Machine-learning estimates, not calculations

{"formula": "SiC", "sg": "P63mc", "case": "+1 state of vacancy-mediated Sc_C (V_C partner), 4H", "xc": "estimated r2SCAN", "migration enthalpy [eV]": 4.36}
{"formula": "ZrO2", "sg": "P42/nmc", "case": "interstitial S atoms with charge +2, tetragonal", "xc": "ML-estimated HSE06", "migration energy [eV]": 1.55}